According to ML-HSE06, interstitial Hg in HgZnSe2 [I-42d] (remark: further charges may be stable) has a transition level above valence band (+1/0) of 1.01 eV.

According to ML-HSE06, the point defect Br(S) in MoSBr4 [I4] (remark: further charges may be stable) has a transition level above valence band (+1/0) of 1.16 eV.